Properties predicted by machine learning for real and hypothetical materials (not first-principles results)

Task: estimate the ML-r2SCAN+rVV10 result for Al2ZnGeN4 (#121).
Answer: isotopically pure average lattice thermal conductivity at room temperature (r2SCAN, BTE) 88 W/mK

Task: estimate the ML-r2SCAN result for InN5B4 (#1).
Answer: isotopically pure average lattice thermal conductivity at room temperature (r2SCAN, BTE) 29.9 W/mK

Task: estimate the ML-r2SCAN result for MgHgTe2 (P-4m2).
Answer: isotopically pure average lattice thermal conductivity at room temperature (r2SCAN, BTE) 1.34 W/mK

Task: estimate the ML-r2SCAN result for Fe3TiSi2 (#164) (temperature: 300).
Answer: isotopically pure average lattice thermal conductivity at room temperature (r2SCAN, BTE) 47 W/mK

Q: What does ML-r2SCAN give for Sc2Ca3O5S (#123) (at a temperature of 300 K)?
A: The monoisotopic lattice thermal conductivity is 4.7 W/mK.

Q: What does ML-r2SCAN+U give for CaCrC2O6 (#2) (at a temperature of 300 K)?
A: The monoisotopic lattice thermal conductivity is 4.2 W/mK.

Q: What does ML-r2SCAN give for GeTe2 (#43) (temperature: 300)?
A: The isotopically pure average lattice thermal conductivity at room temperature (r2SCAN, BTE) is 0.312 W/mK.

Task: estimate the ML-r2SCAN+rVV10 result for La2CaO4 (#12).
Answer: isotopically pure average lattice thermal conductivity at room temperature (r2SCAN, BTE) 3.9 W/mK

Task: estimate the ML-r2SCAN result for Cs2Co3Se4 (Ibam) (at 300 K).
Answer: monoisotopic lattice thermal conductivity 1.51 W/mK

Task: estimate the ML-r2SCAN+rVV10 result for K3LaSb2O6 (P-3m1).
Answer: isotopically pure average lattice thermal conductivity at room temperature (r2SCAN, BTE) 1.77 W/mK

Task: estimate the ML-r2SCAN+rVV10 result for CrInO4 (#2) (at a temperature of 300 K).
Answer: monoisotopic lattice thermal conductivity 4.8 W/mK

Task: estimate the ML-r2SCAN result for Ni3Ta2O8 (Immm) (at 300 K).
Answer: monoisotopic lattice thermal conductivity 8.7 W/mK

Task: estimate the ML-r2SCAN result for LaSnF7 (P21) (at 300 K).
Answer: monoisotopic lattice thermal conductivity 1.04 W/mK

Task: estimate the ML-r2SCAN result for SnCdCu2Se3S (#8) (at a temperature of 300 K).
Answer: monoisotopic lattice thermal conductivity 4.7 W/mK

Task: estimate the ML-r2SCAN result for SnAg2SiS4 (#31) (at a temperature of 300 K).
Answer: monoisotopic lattice thermal conductivity 0.69 W/mK

Task: estimate the ML-r2SCAN result for AuRbO2 (#47) (at a temperature of 300 K).
Answer: monoisotopic lattice thermal conductivity 9.4 W/mK

Q: What does ML-r2SCAN+rVV10 give for SnGeTeS (#31) (temperature: 300)?
A: The isotopically pure average lattice thermal conductivity at room temperature (r2SCAN, BTE) is 1.95 W/mK.

Q: What does ML-r2SCAN give for AuCu2GeP7 (#4)?
A: The isotopically pure average lattice thermal conductivity at room temperature (r2SCAN, BTE) is 1.97 W/mK.

Task: estimate the ML-r2SCAN result for Ti2Tb2O5Se2 (#139) (at a temperature of 300 K).
Answer: monoisotopic lattice thermal conductivity 5.7 W/mK

Q: What does ML-r2SCAN give for BeHgS2 (#122) (at a temperature of 300 K)?
A: The monoisotopic lattice thermal conductivity is 1.86 W/mK.

Task: estimate the ML-r2SCAN+U result for CoAg2SrF8 (#1) (at a temperature of 300 K).
Answer: monoisotopic lattice thermal conductivity 1.08 W/mK

Q: What does ML-r2SCAN+rVV10 give for SrCa2SnS4 (P2/m) (at 300 K)?
A: The monoisotopic lattice thermal conductivity is 2.37 W/mK.

Task: estimate the ML-r2SCAN result for Al2MgSiAs4 (#31) (temperature: 300).
Answer: isotopically pure average lattice thermal conductivity at room temperature (r2SCAN, BTE) 28.2 W/mK

Q: What does ML-r2SCAN give for La3FeGaS7 (P63) (at 300 K)?
A: The monoisotopic lattice thermal conductivity is 0.90 W/mK.

Q: What does ML-r2SCAN give for Li2CdO2 (P-3m1) (temperature: 300)?
A: The isotopically pure average lattice thermal conductivity at room temperature (r2SCAN, BTE) is 6.9 W/mK.

Q: What does ML-r2SCAN give for UZnSr2S6 (#6)?
A: The isotopically pure average lattice thermal conductivity at room temperature (r2SCAN, BTE) is 1.01 W/mK.

Task: estimate the ML-r2SCAN result for BeLiN2H5F4 (#33) (at a temperature of 300 K).
Answer: monoisotopic lattice thermal conductivity 1.69 W/mK

Task: estimate the ML-r2SCAN+U result for Pb2Ni2BaO7 (#139) (at a temperature of 300 K).
Answer: monoisotopic lattice thermal conductivity 3.5 W/mK

Q: What does ML-r2SCAN give for La2CaF8 (#12) (at a temperature of 300 K)?
A: The monoisotopic lattice thermal conductivity is 2.17 W/mK.

Task: estimate the ML-r2SCAN+rVV10 result for Mn3BaS4 (#205) (temperature: 300).
Answer: isotopically pure average lattice thermal conductivity at room temperature (r2SCAN, BTE) 1.54 W/mK

Task: estimate the ML-r2SCAN+rVV10 result for MgAgScSe3 (#11) (at a temperature of 300 K).
Answer: monoisotopic lattice thermal conductivity 0.98 W/mK